Estimated by a model fitted to DFT

Within ML-estimated DFT-HSE06, Mn at the Ga position next to Cu at the Ga position (Mn_Ga–Cu_Ga) in wurtzite GaN is found to have a pair binding energy (positive if bound) for Cu_Ga (q = -1) + Mn_Ga (q = +1) ⇌ (Cu_Ga-Mn_Ga) (q = 0) of 0.96 eV.
W at the Hf position next to Ti at the Hf position (W_Hf–Ti_Hf) in polar orthorhombic HfO2 (Pca21, orthorhombic) was studied in ML-predicted DFT-HSE06, where its pair binding energy (positive if bound) for Ti_Hf (q = -1) + W_Hf (q = -1) ⇌ (Ti_Hf-W_Hf) (q = -2) equals 0.02 eV.
Within ML-predicted DFT-HSE06, Be on Al's site next to Lu on Al's site in alpha-Al2O3 (R-3c) is found to have a pair binding energy (positive if bound) for Be_Al (q = -1) + Lu_Al (q = 0) ⇌ (Be_Al-Lu_Al) (q = -1) of 0.23 eV.
Within ML-estimated DFT-HSE06, Nb at the Ti position next to C at the O position (Nb_Ti–C_O) in anatase O2Ti (I41/amd, tetragonal) is found to have a pair binding energy (positive if bound) for C_O (q = -2) + Nb_Ti (q = +1) ⇌ (C_O-Nb_Ti) (q = -1) of 0.37 eV.
Within estimated DFT-HSE06, a Ga-site vacancy next to Ti at the Ga position (V_Ga–Ti_Ga) in zinc-blende AsGa is found to have a pair binding energy (positive if bound) for Ti_Ga (q = 0) + V_Ga (q = -3) ⇌ (Ti_Ga-V_Ga) (q = -3) of 0.28 eV.
The C interstitial next to Mg at the Si position (C_i–Mg_Si) in quartz (O2Si) (P3221, trigonal) was studied in ML-DFT-HSE06, where its pair binding energy (positive if bound) for Mg_Si (q = -2) + C_i (q = 0) ⇌ (Mg_Si-C_i) (q = -2) equals 0.6 eV.
Within ML-estimated DFT-HSE06, the N interstitial next to C at the O position (N_i–C_O) in beta-Ga2O3 is found to have a pair binding energy (positive if bound) for neutral defects of 1.67 eV.
Within ML-DFT-HSE06, Si at the In position next to Mo at the In position (Si_In–Mo_In) in bixbyite In2O3 is found to have a pair binding energy (positive if bound) for EF at midgap of -0.2 eV.
Within surrogate DFT-HSE06, Te at the O position next to P at the O position (Te_O–P_O) in antiferrodistortive O3SrTi is found to have a pair binding energy (positive if bound) for neutral defects of 0.3 eV.
The K interstitial next to Ca at the Ge position (K_i–Ca_Ge) in rutile GeO2 (P42/mnm, tetragonal) was studied in ML-predicted DFT-HSE06, where its pair binding energy (positive if bound) for EF at midgap equals 1.07 eV.
Within estimated DFT-HSE06, Na at the Ga position next to Na at the Ga position (Na_Ga–Na_Ga) in zinc-blende GaSb (F-43m, cubic) is found to have a pair binding energy (positive if bound) for Na_Ga (q = -2) + Na_Ga (q = -1) ⇌ (Na_Ga-Na_Ga) (q = -3) of -0.18 eV.
Within surrogate DFT-HSE06, the O interstitial next to Ca at the C position (O_i–Ca_C) in 3C-CSi (F-43m, cubic) is found to have a pair binding energy (positive if bound) for Ca_C (q = +2) + O_i (q = 0) ⇌ (Ca_C-O_i) (q = +2) of 1.79 eV.
The O interstitial next to substitutional Zn (O_i–Zn_Ge) in diamond-cubic Ge (Fd-3m, cubic) was studied in surrogate DFT-HSE06, where its pair binding energy (positive if bound) for Zn_Ge (q = -2) + O_i (q = 0) + 2 h⁺ ⇌ (Zn_Ge-O_i) (q = 0) equals 0.21 eV.
The H interstitial next to the Cu interstitial (H_i–Cu_i) in wurtzite OZn (P63mc, hexagonal) was studied in estimated DFT-HSE06, where its pair binding energy (positive if bound) for neutral defects equals -0.16 eV.
Within estimated DFT-HSE06, Ag on Si's site next to interstitial O in diamond cubic Si (Fd-3m) is found to have a pair binding energy (positive if bound) for Ag_Si (q = 0) + O_i (q = 0) ⇌ (Ag_Si-O_i) (q = 0) of 0.5 eV.
Sn at the Al position next to Mo at the Al position (Sn_Al–Mo_Al) in wurtzite AlN (P63mc, hexagonal) was studied in estimated DFT-HSE06, where its pair binding energy (positive if bound) for EF at the VBM equals -1.71 eV.
The Mn interstitial next to the Cu interstitial (Mn_i–Cu_i) in zinc-blende GeSi (alloy with ordered site occupancy) was studied in ML-estimated DFT-HSE06, where its pair binding energy (positive if bound) for Cu_i (q = 0) + Mn_i (q = 0) ⇌ (Cu_i-Mn_i) (q = 0) equals 0.96 eV.
Zn at the Ca position next to Cl at the F position (Zn_Ca–Cl_F) in fluorite CaF2 was studied in ML-estimated DFT-HSE06, where its pair binding energy (positive if bound) for neutral defects equals 1.2 eV.
Ti at the Sn position next to Br at the O position (Ti_Sn–Br_O) in tetragonal rutile O2Sn was studied in surrogate DFT-HSE06, where its pair binding energy (positive if bound) for neutral defects equals 0.36 eV.
Ta on Zr's site next to interstitial Zr in monoclinic ZrO2 (P21/c) was studied in ML-predicted DFT-HSE06, where its pair binding energy (positive if bound) for Ta_Zr (q = +1) + Zr_i (q = +1) ⇌ (Ta_Zr-Zr_i) (q = +2) equals 0.32 eV.
A Zn-on-Ga antisite defect next to Ta at the Zn position (Zn_Ga–Ta_Zn) in GaInO4Zn (P2/m, monoclinic) (alloy with ordered site occupancy) was studied in surrogate DFT-HSE06, where its pair binding energy (positive if bound) for neutral defects equals 2.91 eV.
The vanadium interstitial next to Si at the S position in molybdenite (MoS2) (P63/mmc, hexagonal) was studied in surrogate DFT-HSE06, where its pair binding energy (positive if bound) for EF at the CBM equals 1.38 eV.
Within ML-estimated DFT-HSE06, the Cr interstitial next to substitutional N (Cr_i–N_C) in cubic diamond (C) is found to have a pair binding energy (positive if bound) for EF at the CBM of 2.91 eV.
Within surrogate DFT-HSE06, C at the Si position next to Ba at the Si position (C_Si–Ba_Si) in β-N4Si3 is found to have a pair binding energy (positive if bound) for neutral defects of 2.15 eV.